ML estimates (not simulated directly)

KxAg1−xTaO3 (x = 0.5)/CaSnO3, pseudomorphic on KNb0.75Sb0.25O3(001) was studied in an ML model of a dielectric-dependent hybrid+SOC (remark: this method failed a lab check), where its hole barrier from K0.5Ag0.5TaO3 into CaSnO3 equals 0.9 eV.

β-AlIn0.25Ga0.75O3/β-Al1.5Ga0.5O3 on β-Al0.75In0.25GaO3(−201) was studied in an ML model of a dielectric-dependent hybrid+SOC (remark: this method failed a lab check), where its electron barrier from β-AlIn0.25Ga0.75O3 into β-Al1.5Ga0.5O3 equals 0.5 eV.

Within ML-r2SCAN, quasi-harmonic to first order, YZn2C2 (P4/mbm) is found to have an average linear CTE at 300 K (r2SCAN) of 11 ×10⁻⁶ K⁻¹.

Cu2WTe4 (Pban) was studied in ML-DFT (r2SCAN) (remark: without LO-TO splitting), where its highest optical phonon frequency at Γ equals 245 1/cm.

Within ML-r2SCAN+rVV10, the Tl(10-10)/single-layer MoSSe (S side down) junction is found to have a W_ad (unrelaxed) of 0.5 J/m2.

Within ML-DFT (r2SCAN), Cs2Lu8TiMo3O22 (P21/m) is found to have a conduction-band effective mass of 6 m0.

Within ML-r2SCAN and r2SCAN+rVV10, LaAu3S3 (Fddd) is found to have a static relative permittivity of 14.

The (010) surface of Ca2ScNbO6 (P21/m) (from the bulk band edges) was studied in ML-DFT (r2SCAN), where its ionization potential (IP) equals 5.8 eV.

Within ML-r2SCAN with HSE06's shift, Zr0.78La0.14Al0.08Ox glass (remark: a learned potential made the glass; this method failed a lab check) is found to have a predicted Tauc bandgap E_g of 5.2 eV.

calcium chromate (I41/amd) was studied in ML-hybrid DFT (HSE06), where its optical permittivity ε_opt equals 3.3.

Within ML-DFT (r2SCAN), the (10-11) surface of Gd3Al5O12 (P-3m1) is found to have an ionization potential (IP) of 6.3 eV.

Ba7ZrB8O21 (P-1) (at 300 K) was studied in ML-DFT (r2SCAN), where its isotopically pure lattice thermal conductivity equals 1.1 W/mK.

a crystalline TaAlN2/a-SiO2 gate stack was studied in ML-DFT (r2SCAN) (remark: a learned potential made the glass), where its W_sep (unrelaxed) equals 1.6 J/m2.

amorphous W50Hf25Bi25 oxide was studied in ML-DFT (r2SCAN) (remark: a learned potential made the glass), where its static relative permittivity ε_r equals 14.

Within an ML model of the study of adsorption in HSE06 (starting from r2SCAN's structures), the (10-11) surface of ScCu6Ga6 (P63/mmc) is found to have an E_ads of CO (HSE06) of -1.0 eV.

Within ML-r2SCAN+rVV10, the (001) surface of Ag2TaNbO6 (P21212) is found to have an ionization potential (IP) of 6.2 eV.

TiGe2(010) [Fddd]/Ag3AsSe3(11-20) [R3c] was studied in ML-r2SCAN+rVV10 with HSE06 band edges (remark: this method failed a lab check), where its n-type Schottky barrier equals 1.0 eV.

Within ML-r2SCAN with HSE06 band edges, a TiAl3/AlGaN2(0001) Schottky contact (remark: this method failed a lab check) is found to have an n-type Schottky barrier of 1.2 eV.

Within ML-DFT (r2SCAN), Ti0.37Si0.3Sr0.22Al0.11O1.72 glass (remark: a learned potential made the glass) is found to have a static relative permittivity ε_r of 12.

Within ML-r2SCAN+rVV10, Cs3Zr2I9 (P63/mmc) (300 K) is found to have an isotopically pure lattice thermal conductivity of 0.31 W/mK.

Within ML-DFT (r2SCAN), amorphous Ge98Ta2 oxide (remark: a learned potential made the glass) is found to have a predicted bandgap energy with band tails included of 3.8 eV.

Within ML-HSE06+SOC, AlP/Al0.6875Ga0.3125As0.25P0.75 on GaAs(001) (remark: this method failed a lab check) is found to have an electron barrier from AlP into Al0.6875Ga0.3125As0.25P0.75 of 0.2 eV.

Within ML-hybrid DFT (HSE06), Rb4WO4 (I4/m) is found to have a predicted E_gap of 1.9 eV.

GeMo6O20 (C2/m) was studied in ML-rev-vdW-DF2, where its formation energy from the elements equals -1.9 eV per atom.